AlCs2InSe4 [C2, no. 5] by ML-r2SCAN+rVV10 shifted to the HSE06 gap -> efficiency of an ideal solar cell 0.5 μm thick by direct absorption 1.1 %